Calculated results with some random noise added

1. AlAs (F-43m), Ag migration by the interstitial mechanism, zinc-blende, charge +1: approximate HSE06 migration barrier (in all three dimensions) 0 eV
2. Al2O3 (R-3c), Ca(Al) diffusing via V(Al) in charge state -4, corundum: approximate HSE06 (remark: 2 of the search's elastic bands or relaxations gave no result, which could hide a lower path; The guest and the vacancy have formal charges of one sign, so they may repel, and be kept together only by the definition) migration barrier (within the (0 0 1) plane) 2.08 eV